Estimated by a model fitted to DFT

We ran estimated r²SCAN+rVV10 on CaO2(001)/NdN(100) and found that its work of separation per unit area is 2.26 J m⁻². We ran estimated r²SCAN+rVV10 on hexagonal NbN(10-12)/CaGa4O7(100) (remark: this method failed a lab check: work of separation) and found that its work of separation per unit area is 2.95 J m⁻². When PtGe2(110)/Mg2GeO4(110) is calculated with estimated r²SCAN+rVV10 (remark: this method failed a lab check: work of separation), the work of separation per unit area is 1.67 J m⁻². When AuSn4(001)/ZrN(100) is calculated with estimated r²SCAN+rVV10, the work of separation per unit area is 1.22 J m⁻². We ran estimated r²SCAN+rVV10 on P4bm Ba2TiSi2O8(100) on P41212 SiO2(101) and found that its work of separation per unit area is 2.66 J m⁻². We ran estimated r²SCAN+rVV10 on Hf3AlN(021)/ZrTe3(001) and found that its work of separation per unit area is 1.74 J m⁻². When RuB2(110)/Ge(111) is calculated with estimated r²SCAN+rVV10 (remark: this method failed a lab check: work of separation), the work of separation per unit area is 2.2 J m⁻². We ran estimated r²SCAN+rVV10 on P6/mmm TaB2(10-11) on R-3m RbLaSe2(0001) (remark: this method failed a lab check: work of separation) and found that its work of separation per unit area is 0.33 J m⁻². When Ni3P(100)/KN3(001) is calculated with estimated r²SCAN+rVV10 (remark: this method failed a lab check: work of separation), the work of separation per unit area is 0.8 J m⁻². We ran estimated r²SCAN+rVV10 on Cu(111) on BaWO4(101) (scheelite structure) (remark: this method failed a lab check: a work of adhesion's change between two substrates) and found that its interface separation energy is 0.5 J m⁻². When Pm-3m TaIr3(110) on Fm-3m ZrB12(110) is calculated with estimated r²SCAN+rVV10, the work of separation per unit area is 5.29 J m⁻². We ran estimated r²SCAN+rVV10 on MgSe2(110)/Si(110) and found that its work of separation per unit area is 1.76 J m⁻².